Rough figures, taken from calculations and perturbed at random

approximate HSE06 predicts that the 1NN complex of an interstitial C atom with Si occupying one C site in diamond has a binding energy for all-neutral constituents of 1.21 eV.
approximate HSE06 predicts that the Ba_Hf-Nb_Hf complex in monoclinic HfO2 [P21/c] (remark: the host may rearrange around Ba_Hf(0)) has a neutral complex dissociation energy of 2.68 eV.
approximate HSE06 predicts that the Li_Ga-Zn_Ga complex in hexagonal GaN (remark: the host may rearrange around Li_Ga–Zn_Ga(0)) has a neutral binding energy of 0.97 eV.
approximate HSE06 gives substitutional Hf on the Zr site as a nearest neighbour of Ge substituting for Zr in monoclinic ZrO2 an energy lowering upon pairing, Ge_Zr(-2) + Hf_Zr(0) → Ge_Zr–Hf_Zr(-2) of 0.09 eV.